Surrogate-model predictions for real and hypothetical materials.

formula; space group; functional; remark; result
Ga2 Ge1 O4 Ti1; P-3m1, #164; ML-r2SCAN; -; interband ε2 (1.5 eV) 8
Pt1 Sc1 Zn3; P2₁/m, #11; ML-r2SCAN; -; elastic constant (C13) 82 GPa
a-Ca₀.₆₇Ge₀.₂₂B₀.₁₁O₁.₂₈; -; ML-r2SCAN with HSE06's shift; "a learned potential made the glass; this method failed a lab check"; refractive index at 633 nm 1.78
Li1 Mg3 Sb1; Pm-3m, #221; ML-r2SCAN; -; colour CIELAB (L*) 81